Machine-learning estimates, not calculations

Formula & Space group & Case & Theory & Remark & Result \\
\hline
bulk 2H-WSe2 & - & Be replacing a W atom next to O on the Se site & ML-predicted HSE06 & shallow levels aren't counted & thermodynamic charge transition level (-2/-3) from the valence band 1.12 eV \\
bixbyite Sc2O3 & - & substitutional C on the O site as a nearest neighbour of one Ta atom in place of a host Sc atom & ML-HSE06 & shallow levels aren't counted & ε(+8/+6) − E_V 1.71 eV \\
diamond-cubic Ge & - & Bi_Ge-V_Ge pair & ML-estimated HSE06 & shallow levels aren't counted & -2/-3 ionization level above the VBM 0.6 eV \\
InGaZnO4 & P2/m & B atom occupying an In site beside an As_O substitution, an ordered alloy & ML-predicted HSE06 & shallow levels aren't counted & 0/-1 level, VBM-referenced 2.36 eV \\
rutile SnO2 & - & Cl occupying one O site with a single Be atom replacing Sn as its nearest neighbour & ML-estimated HSE06 & shallow levels aren't counted & transition level above valence band (+1/0) 0.85 eV \\
HfZrO4 & Pc & P at an O site beside Al in place of one Hf atom, an ordered alloy & ML-predicted HSE06 & shallow levels aren't counted & transition level above valence band (+4/+2) 2.48 eV \\
β-Si3N4 & - & nearest-neighbor pair of a vacancy on the N site and substitutional In on the Si sublattice & surrogate HSE06 & shallow levels aren't counted & thermodynamic charge transition level (0/-1) from the valence band 3.43 eV \\
α-Al2O3 & - & P substituting for O adjacent to substitutional Zr on the Al site & ML-estimated HSE06 & shallow levels aren't counted & ε(+6/+5) above the valence band maximum 0.33 eV \\